Properties predicted by machine learning for known or invented materials (not simulated directly):

ML-r2SCAN+U run on Cr1 Li4 O4 [#63] finished: electron band mass = 5 m₀
ML-r2SCAN+rVV10 run on Au1 Cl4 Rb5 [#139] finished: electron band mass = 0.6 m₀
ML-r2SCAN+rVV10 run on O1 Si1 Sr2 Zn1 [#11] finished: electron band mass = 0.6 m₀
ML-r²SCAN run on B4 F24 Li1 Pd2 Rb7 [#6] finished: electron band mass = 41 m₀
ML-r2SCAN+rVV10 run on Ge7 H9 I3 N2 U1 [#5] finished: electron band mass = 3 m₀
ML-r²SCAN run on CaLaZr2Mn2F21 [P-1] finished: electron band mass = 13 m₀
ML-r²SCAN run on As4 Ca1 Cu1 O12 [#15] finished: electron band mass = 16 m₀
ML-r2SCAN+rVV10 run on C11H16Si4Cl4N4 [#33] finished: electron band mass = 7 m₀
ML-r²SCAN run on Mn1 S2 Sc2 Se2 [#74] finished: electron band mass = 0.6 m₀
ML-r2SCAN+rVV10 run on C14H16CdN2O6 [#14] finished: electron band mass = 8 m₀
ML-r²SCAN run on Ca1 Dy2 Te4 [#12] finished: electron band mass = 0.4 m₀
ML-r2SCAN+rVV10 run on C4H8ClPO2 [#19] finished: electron band mass = 5 m₀
ML-r2SCAN+rVV10 run on KLu(C2O4)2·4H2O [I41/a] finished: electron band mass = 8 m₀
ML-r2SCAN+U run on Mn2 O4 Ti1 [#15] finished: electron band mass = 2.7 m₀
ML-r²SCAN run on Al1 Ca4 O8 Sb1 [#14] finished: electron band mass = 0.5 m₀
ML-r2SCAN+rVV10 run on P3 Sb1 Sr6 [#11] finished: electron band mass = 0.4 m₀
ML-r²SCAN run on La7 Li7 Nd2 O23 S1 Sr7 [#2] finished: electron band mass = 1.2 m₀
ML-r2SCAN+rVV10 run on C9H15N3O6S [#2] finished: electron band mass = 9 m₀
ML-r²SCAN run on K2SO4 [Cmcm] finished: electron band mass = 0.5 m₀
ML-r2SCAN+rVV10 run on As2 Ca1 Sr1 [#189] finished: electron band mass = 0.25 m₀
ML-r2SCAN+rVV10 run on Na2 Se4 Sn1 Th1 [#10] finished: electron band mass = 0.9 m₀
ML-r²SCAN run on Fr2KAlH6 [Fm-3m] finished: electron band mass = 0.4 m₀
ML-r²SCAN run on Ba2 Cr1 Np1 S6 [#12] finished: electron band mass = 2.6 m₀
ML-r²SCAN run on Bi24 O41 V2 [#5] finished: electron band mass = 1.4 m₀
ML-r2SCAN+rVV10 run on C5H8N4La6 [#2] finished: electron band mass = 2.1 m₀
ML-r2SCAN+rVV10 run on Ge1 O4 Sn2 [#13] finished: electron band mass = 0.7 m₀
ML-r²SCAN run on Ba2Cu2InF12 [P-1] finished: electron band mass = 16 m₀
ML-r²SCAN run on Al1 Ga1 Mg1 S4 [#82] finished: electron band mass = 0.4 m₀
ML-r2SCAN+U+rVV10 run on Br6 F6 Tl3 U1 Zr2 [#3] finished: electron band mass = 2.5 m₀
ML-r²SCAN run on Al1 F6 Li3 [#165] finished: electron band mass = 0.7 m₀
ML-r²SCAN run on Al12 Ba6 Bi2 O27 [#146] finished: electron band mass = 1.9 m₀
ML-r²SCAN run on Cu3SnP7 [P21/m] finished: electron band mass = 0.4 m₀